Approximate values: calculated results with some random noise added.

For the complex formed by a vacancy on the Hf sublattice and H in an interstitial position in hafnium oxide (Pca2_1, #29), approximate HSE06 hybrid DFT gives the transition level below conduction band (-1/-3) as about 4.21 eV.
With the approximate r2SCAN meta-GGA functional, the segregation energy per defect for a Σ11(113) grain boundary in Rh with N at interstitial site 1 (2-fold supercell) works out to about -0.27 eV.
We report the approximate r2SCAN meta-GGA binding energy (positive if they attract) (Si_Zr(-1) + Ti_Zr(-1) → Si_Zr–Ti_Zr(-2)) for Si on Zr's site next to Ti on Zr's site in monoclinic ZrO2 (P21/c) (remark: some electrons of Si_Zr–Ti_Zr(-2) may be the host's own) as -0.58 eV.
For reference, the approximate HSE06 hybrid DFT binding energy (positive if they attract) (between neutral defects) for Al on Si's site next to Te on Si's site in diamond cubic Si (Fd-3m) is 1.78 eV.
With exchange and correlation described by approximate HSE06 hybrid DFT, the segregation energy (from the interior of Si0.5Ge0.5) for O as an interstitial at the interface of Si0.5Ge0.5 on Si(111) (1.95×10¹⁴ per cm²) (remark: the alloy is an ordered stand-in) is about 0.07 eV.
Note on the complex formed by C incorporated on the O sublattice and Cl incorporated on the O sublattice in monoclinic zirconia (P2_1/c, #14) (remark: the host may rearrange around C_O–Cl_O(+7); C_O–Cl_O(+7) may not be converged; a level of C_O–Cl_O may be missing): metastable transition level above valence band (+7/+6) with approximate r2SCAN meta-GGA is 1.81 eV.
The table lists the approximate HSE06 hybrid DFT binding energy (positive if they attract) (between neutral defects) for the complex formed by N incorporated on the O sublattice and Si incorporated on the Ga sublattice in IGZO (P2/m, #10, long-range-ordered alloy) as 1.60 eV.
Result for B for Si in plane 1 (site 2, with 3 Hf and 3 Si as neighbours) at a contact of amorphous Hf0.50Si0.50 on Si, sample 3, approximate r²SCAN (VASP, unrelaxed, spin orbit: False) level, segregation energy from the bulk: about -1.28 eV.
Question: For carbon occupying Ge or Si lattice sites at the interface of Si0.75Ge0.25 on (110)-oriented silicon (areal density 1.19 × 10¹⁴ cm⁻²) (remark: the alloy is an ordered stand-in), what is the partition energy (inside Si0.75Ge0.25 less inside Si) in approximate HSE06 hybrid DFT? Answer: about -0.1 eV.
Based on approximate r2SCAN meta-GGA, the segregation energy (from the interior of AlAs) for Bi incorporated on the As sublattice at the AlAs-on-GaAs(001) interface (areal density 0.78 × 10¹⁴ cm⁻²) is estimated at -0.36 eV.
In approximate r2SCAN meta-GGA, the energy relative to the main interface site (in place of As, in the first atomic layer of In0.25Ga0.75As) associated with Se incorporated on the As sublattice at the In0.25Ga0.75As-on-GaAs(001) interface (areal density 1.56 × 10¹⁴ cm⁻²) is -0.01 eV.
